crystal; theory; work of adhesion W_adh for rigid separation [J/m^2]
1T-TaS₂/single-layer MoTe₂ junction; ML-r2SCAN+rVV10; 0.3